Task: estimate the ML-DFT-r2SCAN result for Al and Zn on each other's sites in ZnAlON in Pmc21 (charge: 0).
Answer: energy to exchange two nearby atoms 0.83 eV

Task: estimate the ML-DFT-r2SCAN result for the Ca-Dy-Cd-Ga compound CaDy2Cd7Ga4 in Pmm2, orthorhombic.
Answer: plasma frequency 3.88 eV

Task: estimate the ML-DFT-r2SCAN result for amorphous Al53Si35Co12 oxide (remark: a learned potential made the glass).
Answer: static dielectric constant 6.85

Task: estimate the ML-DFT-r2SCAN result for AlB3C3 in Pnma.
Answer: mean electron mass 0.51 m_e

Q: What does ML-DFT-r2SCAN give for the Hf-Ir-Al compound Hf2Ir3Al9 in Cmcm, orthorhombic?
A: The energy of formation is -0.85 eV/atom.

Q: What does ML-HSE06 with spin–orbit coupling give for the In0.6875Al0.3125As0.9375Sb0.0625/In0.6875Ga0.3125As0.625Sb0.375 heterojunction grown on In0.5625Ga0.4375As(001) (remark: this method failed a lab check)?
A: The electron barrier from the first layer into the second is -0.15 eV.

Task: estimate the ML-DFT-r2SCAN result for (Sn,Na)O_x-inserted amorphous SiO2/HfO2 (inserted cations: 75% Sn, 25% Na) (remark: a learned potential made the glass; this method failed a lab check; the HfO2 is largely crystalline).
Answer: threshold shift -0.449 V

Task: estimate the ML-DFT-r2SCAN result for the potassium sodium lead fluoride K3Na2PbF9 in P-1, triclinic.
Answer: mean electron mass 1.26 m_e

Task: estimate the ML-r²SCAN+rVV10 with HSE06 band edges result for C on Se's site in AgScP2Se6 in P-31c (remark: further charges may be stable).
Answer: transition level above valence band (0/-1) 0.78 eV

Q: What does ML-DFT-r2SCAN give for a dilute Ru solute in Nb in Im-3m?
A: The heat of solution from its element is -1.14 eV.

Task: estimate the ML-DFT-r2SCAN result for the (1 0 -1) surface plane of thulium platinum silicide TmPt3Si2 in C2/m, monoclinic.
Answer: work function 4.45 eV

Task: estimate the ML-r²SCAN+rVV10 with HSE06 band edges result for a Bi(01-12)/Si3Ge(112) [diamond structure (110)] stack (remark: this method failed a lab check).
Answer: electron barrier 0.55 eV

Task: estimate the ML-DFT-r2SCAN result for the Mg-Cu-Ir-Ga compound Mg4Cu2IrGa in R-3m, rhombohedral.
Answer: estimated band gap 0.00 eV

Q: What does ML-DFT-r2SCAN give for the Ca-Y-Pt-Zn compound Ca2YPtZn in Imm2, orthorhombic?
A: The shear modulus is 22.7 GPa.

Q: What does ML-DFT-r2SCAN give for the (1 1 0) surface plane of TlAsSe2 in C2/c, monoclinic?
A: The ionization energy is 4.84 eV.

Q: What does ML-HSE06 with spin–orbit coupling give for the Si1−xGex (x = 0.5)/Ge heterojunction grown on InAs(001) (remark: this method failed a lab check)?
A: The hole barrier from the first layer into the second is -0.23 eV.